Estimates, from a fitted model

# ML-estimated elastic constant C12 [GPa]
Mo3Sb4.66Te2.34 [Im-3m]: 71
Mg2MnHg [No. 225]: 43.8